Values estimated by a neural network for real and hypothetical materials (not first-principles results):

| Compound | Space group | System | Method | Surface energy [J/m2] |
|---|---|---|---|---|
| Pb2(CO3)F2 | Pbcn | (310) surface | ML-r2SCAN | 0.31 |
| Cr3Te4 | P6_3/m, #176 | (10-10) slab | ML-r2SCAN+rVV10 | 0.54 |
| Ac7V8MoS32 | C2 | (10-1) surface | ML-r2SCAN | 0.32 |
| Ba24Mg11ZrO36 | Pmmm, #47 | (011) slab | ML-r2SCAN | 0.57 |
| MgP | P63/mmc | (10-13) surface | ML-r2SCAN | 0.80 |
| vanadium(II) phosphate | P2_1/c, #14 | (10-2) slab | ML-r2SCAN+U | 0.93 |
| K2Zn3S4 | P2/c, #13 | (100) slab | ML-r2SCAN+rVV10 | 0.43 |
| MgBiGaO4 | Imma, #74 | (001) slab | ML-r2SCAN | 0.56 |
| Er2Zr | Pnma, #62 | (201) slab | ML-r2SCAN | 1.27 |
| Cs6HoBrClF7 | Pnna | (111) surface | ML-r2SCAN+rVV10 | 0.31 |
| RbIrCdH6 | P312 | (0001) surface | ML-r2SCAN+rVV10 | 0.32 |
| TiFe4Ga3 | Pmmm, #47 | (001) slab | ML-r2SCAN | 1.58 |
| BaAg2Te2 | Pnma | (012) surface | ML-r2SCAN | 0.43 |
| GeSbTe | C2/m, #12 | (100) slab | ML-r2SCAN+rVV10 | 0.20 |
| TlGeTe2 | I4/mcm, #140 | (301) slab | ML-r2SCAN+rVV10 | 0.31 |
| W5Ge3 | I4/mcm, #140 | (100) slab | ML-r2SCAN | 1.51 |